Values estimated by a neural network for materials that may not exist (not first-principles results).

ML-HSE06+SOC run on In₀.₃₁₂₅Al₀.₀₆₂₅Ga₀.₆₂₅P–Ga₀.₀₆₂₅Al₀.₉₃₇₅As heterointerface on GaAs(001) (remark: this method failed a lab check) finished: Ev(In₀.₃₁₂₅Al₀.₀₆₂₅Ga₀.₆₂₅P) - Ev(Al₀.₉₃₇₅Ga₀.₀₆₂₅As) = 0.1 eV
ML-HSE06+SOC run on In0.3125Al0.125Ga0.5625P/Al0.8125Ga0.1875As on GaSb(001) (remark: this method failed a lab check) finished: Ev(In₀.₃₁₂₅Al₀.₁₂₅Ga₀.₅₆₂₅P) - Ev(Al₀.₈₁₂₅Ga₀.₁₈₇₅As) = 0.1 eV
ML-HSE06+SOC run on Al0.6875Ga0.3125P0.625Sb0.375/In0.6875Al0.3125P on GaAs(001) (remark: this method failed a lab check) finished: Ev(Al₀.₆₈₇₅Ga₀.₃₁₂₅P₀.₆₂₅Sb₀.₃₇₅) - Ev(In₀.₆₈₇₅Al₀.₃₁₂₅P) = 0.6 eV
ML-HSE06+SOC run on Zn₀.₁₂₅Mg₀.₈₇₅S₀.₆₈₇₅Se₀.₃₁₂₅–MgS heterointerface on GaAs₀.₈₁₂₅Sb₀.₁₈₇₅(110) (remark: this method failed a lab check) finished: Ev(Zn₀.₁₂₅Mg₀.₈₇₅S₀.₆₈₇₅Se₀.₃₁₂₅) - Ev(MgS) = 0.5 eV
ML-HSE06+SOC run on Ga₀.₆₈₇₅Al₀.₃₁₂₅As–GaSb₀.₁₈₇₅As₀.₈₁₂₅ heterointerface on GaAs(001) (remark: this method failed a lab check) finished: Ev(Al₀.₃₁₂₅Ga₀.₆₈₇₅As) - Ev(GaAs₀.₈₁₂₅Sb₀.₁₈₇₅) = -0.5 eV
ML-HSE06+SOC run on GaAs/AlAs0.5625P0.4375 on In0.3125Al0.6875P(001) (remark: this method failed a lab check) finished: Ev(GaAs) - Ev(AlAs₀.₅₆₂₅P₀.₄₃₇₅) = 0.8 eV
ML-HSE06+SOC run on InAs–Al₀.₁₈₇₅In₀.₈₁₂₅As heterointerface on In₀.₅₄Al₀.₄₆As(110) (remark: this method failed a lab check) finished: Ev(InAs) - Ev(In₀.₈₁₂₅Al₀.₁₈₇₅As) = 0.2 eV
ML-HSE06+SOC run on Ge–Cd₀.₁₈₇₅Zn₀.₈₁₂₅Se heterointerface on Si₀.₂₅Ge₀.₇₅(001) (remark: this method failed a lab check) finished: Ev(Ge) - Ev(Zn₀.₈₁₂₅Cd₀.₁₈₇₅Se) = 1.4 eV
ML-HSE06+SOC run on Ga₀.₆₈₇₅In₀.₃₁₂₅Sb–In₀.₁₈₇₅Al₀.₆₈₇₅Ga₀.₁₂₅Sb heterointerface on In₀.₅₆₂₅Ga₀.₄₃₇₅Sb(001) (remark: this method failed a lab check) finished: Ev(In₀.₃₁₂₅Ga₀.₆₈₇₅Sb) - Ev(In₀.₁₈₇₅Al₀.₆₈₇₅Ga₀.₁₂₅Sb) = 0.3 eV
ML-HSE06+SOC run on GaN–In₀.₀₆₂₅Al₀.₃₁₂₅Ga₀.₆₂₅N heterointerface on In₀.₁₂₅Ga₀.₈₇₅N(0001) (remark: this method failed a lab check) finished: Ev(GaN) - Ev(In₀.₀₆₂₅Al₀.₃₁₂₅Ga₀.₆₂₅N) = 0.2 eV
ML-HSE06+SOC run on Zn₀.₆₂₅Hg₀.₃₇₅Te–Al₀.₅₆₂₅Ga₀.₄₃₇₅As₀.₁₂₅Sb₀.₈₇₅ heterointerface on ZnTe(001) (remark: this method failed a lab check) finished: Ev(Hg₀.₃₇₅Zn₀.₆₂₅Te) - Ev(Al₀.₅₆₂₅Ga₀.₄₃₇₅As₀.₁₂₅Sb₀.₈₇₅) = -0.1 eV
ML-HSE06+SOC run on CdTe–Zn₀.₁₈₇₅Cd₀.₀₆₂₅Mg₀.₇₅Te heterointerface on CdTe(001) (remark: this method failed a lab check) finished: Ev(CdTe) - Ev(Zn₀.₁₈₇₅Cd₀.₀₆₂₅Mg₀.₇₅Te) = 0.4 eV
ML-HSE06+SOC run on Ga₀.₀₆₂₅In₀.₉₃₇₅P–AlAs heterointerface on GaAs(001) (remark: this method failed a lab check) finished: Ev(In₀.₉₃₇₅Ga₀.₀₆₂₅P) - Ev(AlAs) = 0.2 eV
ML-HSE06+SOC run on Ga₀.₇₅In₀.₂₅As–Al₀.₈₇₅In₀.₁₂₅As heterointerface on GaAs(001) (remark: this method failed a lab check) finished: Ev(In₀.₂₅Ga₀.₇₅As) - Ev(In₀.₁₂₅Al₀.₈₇₅As) = 0.5 eV
ML-HSE06+SOC run on Al₀.₂₅Ga₀.₇₅As₀.₈₁₂₅P₀.₁₈₇₅–AlP₀.₆₈₇₅As₀.₃₁₂₅ heterointerface on AlP₀.₇₅Sb₀.₂₅(001) (remark: this method failed a lab check) finished: Ev(Al₀.₂₅Ga₀.₇₅As₀.₈₁₂₅P₀.₁₈₇₅) - Ev(AlAs₀.₃₁₂₅P₀.₆₈₇₅) = 0.6 eV
ML-HSE06+SOC run on Ga₀.₈₁₂₅Al₀.₁₈₇₅N–In₀.₁₂₅Al₀.₄₃₇₅Ga₀.₄₃₇₅N heterointerface on AlN(0001) (remark: this method failed a lab check) finished: Ev(Al₀.₁₈₇₅Ga₀.₈₁₂₅N) - Ev(In₀.₁₂₅Al₀.₄₃₇₅Ga₀.₄₃₇₅N) = 0.0 eV